compound, symmetry, system, functional, remark, result
Nb8NiBeLa2, P422, -, ML-DFT-r2SCAN, -, formation energy per atom 0.0 eV atom⁻¹
Rb2Na5ZnAs2P, P-1, at 300 K, ML-r²SCAN+rVV10, -, isotope-pure lattice thermal conductivity (LTC) 0.8 W m-1 K-1
PtOF2, Cmc21, -, ML-r²SCAN and HSE06, -, ε(0) 6.1
Sb2(SeO3)3, P21/c, "neutral O vacancy, O-rich", ML-DFT-r2SCAN, -, formation energy 2.1 eV
amorphous Ni43Al41Te16 oxide, -, -, ML-DFT-r2SCAN, a learned potential made the glass, ε(0) 11
SnSe (100) [Pnma] covered by TaC (100), -, -, ML-r²SCAN+rVV10 with HSE06 band edges, this method failed a lab check, n-SBH 0.0 eV
BP (110) on Mg3P2O8 (011), -, -, ML-r²SCAN+rVV10, this method failed a lab check, work of separation (WoS) 0.5 J m⁻²
amorphous Ag27As27S46 (at.%), -, -, ML-DFT-r2SCAN, a learned potential made the glass, ε(0) 16